Estimates for ideal, clean interfaces

* R-3m PtTe(0001) on R-3m PtCoO2(01-12): surrogate r2SCAN+rVV10 work of separation 0.92 J/m²